This document contains no calculations or measurements, only machine-learned estimates of what each named method would give. Some random noise has been added.

At the ML-estimated HSE06 level, the pair binding energy for a complex of an extra Zr atom between lattice sites and S at an interstitial site at nearest-neighbour separation in wurtzite GaN (remark: all defects neutral) is 3.30 eV.
As for a single Cu interstitial paired with the Ru interstitial at nearest-neighbour distance in wurtzite GaN, the binding energy (separated minus paired, all defects neutral) with ML-estimated HSE06 comes out at 1.2 eV.
Modelling ScPd2Ga (relaxed from COD 1523491) on Si(001) with a single F interstitial at the interface (remark: an idealized interface) with ML-estimated r2SCAN, one finds that the bulk-to-interface segregation energy is -1.2 eV.
Applied to rock salt-type VC(001) covered first with 1.1e15 atoms/cm² of S and then with Bi(0001) (remark: this method has passed no lab check, and failed one on pairs that react), ML-estimated r2SCAN+rVV10 gives the interfacial work of separation as 0.90 J/m2.
The short answer is that the ML-estimated HSE06 defect binding energy (pair and separate parts all uncharged, positive means bound) for the nearest-neighbour pair of an extra W atom between lattice sites and P on the Zr sublattice in ZrSiO4 is 4.6 eV.
Density functional theory with ML-estimated r2SCAN puts the energy of segregation (dopant at the optimal interface site minus dopant in the semiconductor) for Ga on a host lattice site at the SiGe(110) face beneath a layer of C49-TiSi2 (remark: an idealized interface) at -0.2 eV.
For the energy of segregation (dopant at the optimal interface site minus dopant in the semiconductor) for interstitial Ag at the interface between amorphous Ga2O3 and Si3Ge(001) (remark: an idealized interface; a learned potential made the glass), the ML-estimated r2SCAN value is -1.8 eV.
